Learned estimates of DFT results for real and hypothetical materials (not simulated directly):

According to ML-r²SCAN+rVV10, Ge24.2Pb13.6O62.1 glass (remark: a learned potential made the glass) has a ΔE_form of -1.65 eV atom⁻¹.
According to ML-r²SCAN and HSE06, Mo3KCsO10 (space group Pnma) has a total (electronic + ionic) dielectric constant of 10.2.
According to ML-r²SCAN+rVV10, amorphous Zr47Si44Li9 oxide (remark: a learned potential made the glass) has a gravimetric density of 3.79 g cm⁻³.
According to ML-r²SCAN with HSE06 band edges, the Dy_Ca defect in Ta2Ca2O7 (space group C2/m) (growth conditions most conducive to defect formation) (remark: further charges may be stable) has a formation energy ΔEf with the Fermi level at the center of the bandgap of -1.01 eV.
At the ML-r²SCAN+rVV10 level, Hf27.5Al11.2O40.5N20.8 glass (remark: a learned potential made the glass) shows a gravimetric density of 8.41 g cm⁻³.
At the ML-r²SCAN on a learned potential's paths level, Nd vacancy (V_Nd) diffusion in Nb2Nd5O12 (space group C2/m) (ion charge: 3, path: the easiest) shows a migration barrier of 2.88 eV.
At the ML-r2SCAN level, Ba5AgZn2 (space group I4/mcm) shows a bulk elastic modulus of 16.1 GPa.
At the ML-HSE06+SOC level, the Si1−xGex (x = 0.03125)–Si1−xGex (x = 0.59375) heterointerface on GaAs(110) (remark: this method failed a lab check) shows a conduction-band edge of Si0.40625Ge0.59375 above that of Si0.96875Ge0.03125 of 0.35 eV.
At the ML-r²SCAN+rVV10 level, a R32 Ni3Se2 (10-11)/P-3m1 SrMg2As2 (0001) stack, coincidence cell 2 (remark: this method failed a lab check) shows an ideal work of separation of 0.90 J m-2.
At the ML-r2SCAN level, Ru2CuZn9 (space group P4/mmm) shows an elastic shear modulus of 52 GPa.
At the ML-r²SCAN with HSE06's shift level, TaInGeSe glass (atomic ratio Ta:In:Ge:Se = 17:12:49:22) (remark: a learned potential made the glass; this method failed a lab check) shows a predicted Tauc optical gap of 0.96 eV.
According to ML-r2SCAN, LiPTeO5 (02-3) (space group P-1) has a surface energy of 0.47 J m-2.
According to ML-r2SCAN, CuV15C8 (010) (space group Cm) has a r2SCAN-calculated fluorine adsorption energy ΔE_F of -2.83 eV.
At the ML-r2SCAN level, Zn2SiO4 (space group Imma) shows an elastic shear modulus of 77 GPa.
At the ML-r²SCAN with HSE06 band edges level, a HfRu/Si (001) Schottky contact, with interfacial Ba (remark: this method failed a lab check) shows a Schottky barrier to the conduction band of 0.28 eV.
According to ML-r2SCAN, SmSr2SbO6 (space group Pbcn) (at T = 300 K) has a lattice thermal conductivity κ_pure of isotopically pure material of 2.38 W/mK.
According to an ML model of the study of adsorption in HSE06+D4 (starting from r²SCAN's structures), V7Mg32CuO40 (116) (space group I-4m2) has an E_ads of CO (HSE06+D4) of -1.77 eV.
According to ML-r2SCAN, NiTc3 (space group P4/mmm) has an elastic shear modulus of 147 GPa.
According to ML-r²SCAN+rVV10 with HSE06 band edges, the Fm-3m Ir (100)/I4/mmm Sr4P2O (001) interface, coincidence cell 3 (remark: this method failed a lab check) has a Schottky barrier to the conduction band of 0.30 eV.
According to ML-r2SCAN, the (10-10) surface of Sr2CuAsTe (space group P63/mmc) has an ionization energy of 3.70 eV.
At the ML-r²SCAN+rVV10 level, PdLiNaSe2 (space group Cmc21) shows an elastic shear modulus of 16.5 GPa.
At the ML-r²SCAN with HSE06 band edges level, YH2 on F-terminated diamond(110) (remark: this method failed a lab check) shows a Schottky barrier to the conduction band of 0.58 eV.
At the ML-r2SCAN level, PdY (space group Cmcm) shows a predicted band-gap energy of 0.00 eV.
At the ML-r2SCAN level, Sc3Ti on amorphous HfO2 (remark: a learned potential made the glass) shows an unrelaxed work of adhesion of 4.35 J m-2.